Values estimated by a neural network for materials that may not exist (not first-principles results).

With ML-r2SCAN, we obtain for the (110) surface plane of zinc titanium nitride (ZnTiN₂) (Pmc2₁) an E_vac − E_VBM of 5.14 eV. Calculations on a film of Co₃C on a-HfSiO₄ with ML-r2SCAN (remark: a learned potential made the glass) yield a work of adhesion W_ad for rigid separation of 1.04 J m⁻². With ML-r2SCAN, quasi-harmonic to first order, we obtain for yttrium cobalt silicide (Y₄Co₃Si₁₆) (P4/mmm) a mean linear thermal expansion coefficient at room temperature from r2SCAN of 10.2 10⁻⁶/K. With ML-r2SCAN+rVV10, we obtain for a neutral tin vacancy (V_{Sn}) in Ag₂OSnTe₂ (Cmc2₁) (in the tin-rich limit) a formation enthalpy of 1.91 eV. With ML-r2SCAN+U+rVV10, we obtain for bismuth nickel fluoride (BiNiF₅) (C2/c) a conduction-band effective mass of 2.9 m_0. With ML-r2SCAN, we obtain for tungsten rhenium carbide (W₃ReC₄) (Pmm2) a ħω_p of 4.32 eV. Calculations on B₀.₃₆La₀.₃₆H₀.₁₈Hf₀.₁ glass (1.845 g/cm3) with ML-r2SCAN+rVV10 (remark: a learned potential made the glass) yield an elastic modulus (E) of 52.0 GPa. With ML-r2SCAN, we obtain for the Y-Co-Pd-Zn compound YCoPdZn (F4̄3m) a ħω_p of 3.31 eV. Calculations on a (101)-oriented AsCs₃S₄ surface (Pnma) with an ML model of the study of adsorption in HSE06+D4 (starting from r2SCAN's structures) yield a HSE06-D4 adsorption energy of CO of -0.31 eV. With ML-r2SCAN, we obtain for copper containing dissolved barium at 750 kelvin a ΔG_seg at grain boundaries of -2.28 eV. Calculations on amorphous Zr30Ag9Se61 with ML-r2SCAN with HSE06's shift (remark: a learned potential made the glass; this method failed a lab check) yield an estimated E_Tauc of 1.81 eV. With ML-r2SCAN+rVV10, we obtain for LaGa₂ (101̄2) (P6/mmm)/Al₄CO₄ (010) (Cmc2₁) (remark: this method failed a lab check) a work of separation of 1.41 J m⁻². Calculations on the Ni-Au-Zn compound Ni₂Au₂Zn₃ (I4/mmm) with ML-r2SCAN yield a ΔE_f of -0.18 eV/atom. With ML-r2SCAN+rVV10, we obtain for sodium plutonium uranium selenide (Na₃PuU₂Se₆) (C2/m) an estimated band gap of 0.00 eV. Calculations on the (101̄2) surface plane of iridium gallium germanide (Ir₂GaGe₂) (P3̄m1) with ML-RPBE yield an energy of carbon adsorption with the revised Perdew–Burke–Ernzerhof (RPBE) functional of 3.17 eV. With ML-r2SCAN, we obtain for barium sodium copper phosphide (Ba₄Na₃Cu₁₂P₃) (Fmm2) an elastic shear modulus of 19.9 GPa.